Surrogate-model predictions

zinc-blende GaSb (F-43m), As on Ga's site next to Cl on Sb's site by ML-estimated HSE06 (remark: shallow levels aren't counted) => donor level (+/0) above E_v 0.42 eV